Estimates for ideal, clean interfaces

Q: What does ML-r²SCAN+rVV10 give for rhombohedral RbLuS2 (0001) with a hexagonal ScAl3C3 (0001) overlayer?
A: The W_sep is 0.22 J/m^2.

Q: What does ML-r²SCAN+rVV10 give for tetragonal Mo3B2 (100) with a face-centered cubic Al (100) overlayer?
A: The W_sep is 3.93 J/m^2.

Task: estimate the ML-r²SCAN+rVV10 result for P63/mmc Cd(0001) on P63/mmc MoSe2(0001) (remark: this method failed a lab check: work of separation).
Answer: W_sep 0.48 J/m^2

Task: estimate the ML-r²SCAN+rVV10 result for TiN (001) deposited on CeO2 (111) (remark: this method failed a lab check: a work of adhesion's change between two substrates).
Answer: W_sep 1.61 J/m^2

Task: estimate the ML-r²SCAN+rVV10 result for monoclinic As2Te3 (001) with an orthorhombic WTe2 (001) overlayer (remark: this method failed a lab check: work of separation).
Answer: W_sep 0.27 J/m^2

Task: estimate the ML-r²SCAN+rVV10 result for rhombohedral KErS2 (0001) with an orthorhombic SnS (100) overlayer.
Answer: W_sep 0.27 J/m^2

Task: estimate the ML-r²SCAN+rVV10 result for trigonal BaMg2As2 (10-11) with a hexagonal Zr3Al3C5 (0001) overlayer (remark: this method failed a lab check: work of separation).
Answer: W_sep 1.02 J/m^2

Task: estimate the ML-r²SCAN+rVV10 result for Fm-3m CoSi2(110) on F-43m AlP(100) (remark: this method failed a lab check: work of separation).
Answer: W_sep 2.2 J/m^2

Task: estimate the ML-r²SCAN+rVV10 result for monoclinic Pt3Si (11-1) with an AlB2-type YbSi2 (10-11) overlayer.
Answer: W_sep 2.97 J/m^2

Task: estimate the ML-r²SCAN+rVV10 result for P42/mnm TaO2(100) on I4/mcm Nb5Si3(110).
Answer: W_sep 2.33 J/m^2

Q: What does ML-r²SCAN+rVV10 give for cubic SiC2N4 (100) with a Nowotny–Juza LiZnN (110) overlayer?
A: The W_sep is 1.26 J/m^2.

Q: What does ML-r²SCAN+rVV10 give for tetragonal CaO2 (001) with a monoclinic La2SiO5 (010) overlayer?
A: The W_sep is 0.68 J/m^2.

Task: estimate the ML-r²SCAN+rVV10 result for trigonal PtSe2 (0001) with a cubic RuAl (110) overlayer.
Answer: W_sep 1.51 J/m^2

Q: What does ML-r²SCAN+rVV10 give for tetragonal BaHfN2 (001) with a tetragonal Ti5Si4 (001) overlayer (remark: this method failed a lab check: work of separation)?
A: The W_sep is 1.42 J/m^2.

Q: What does ML-r²SCAN+rVV10 give for rhombohedral BaTiF6 (11-20) with a tetragonal CuAl2 (101) overlayer (remark: this method failed a lab check: work of separation)?
A: The W_sep is 0.42 J/m^2.

Q: What does ML-r²SCAN+rVV10 give for cubic ErNiSb (110) with a chalcopyrite AgAlTe2 (110) overlayer?
A: The W_sep is 1.42 J/m^2.